Machine-learning estimates for materials that may not exist:

TaNb2ReS8 in No. 38 / ML-HSE06+D3 / predicted electronic band gap 0.3 eV
C16H8Cl2N6NiO4 in No. 2 / ML-HSE06 / predicted electronic band gap 2.9 eV
AgInCr4S8 in F-43m / ML-HSE06 / predicted electronic band gap 1.6 eV
YbCoGe in No. 62 / ML-HSE06 / predicted electronic band gap 0.0 eV
Sc18Si3PSe11S3 in R-3m / ML-HSE06 / predicted electronic band gap 0.0 eV
Ge8H12Cl4FeN6 in No. 2 / ML-HSE06 / predicted electronic band gap 2.8 eV
KLa3CdO6 in No. 167 / ML-HSE06 / predicted electronic band gap 4.5 eV
KPbMnBr5 in No. 15 / ML-HSE06 / predicted electronic band gap 4.1 eV
TlRbMn2Cl4 in I222 / ML-HSE06 / predicted electronic band gap 4.2 eV
Ba4Ti2Ta2O13 in No. 20 / ML-HSE06 / predicted electronic band gap 3.8 eV
ordered CdS0.5Se0.5 in No. 33 / ML-HSEsol / predicted electronic band gap 1.8 eV
Al2HfGe in No. 225 / ML-HSE06 / predicted electronic band gap 0.0 eV